Estimated by a model fitted to DFT

Within estimated HSE06, the F_i-Fe_i pair in monoclinic HfO2 (P21/c) (remark: shallow levels aren't counted) is found to have a location of ε(-1/-3) above the valence band edge of 5.59 eV.
A complex of a single Mg atom replacing Si and the B_C substitutional defect at nearest-neighbour separation in 4H-SiC was studied in surrogate HSE06 (remark: shallow levels aren't counted), where its distance of the -2/-3 level below the conduction band equals 0.16 eV.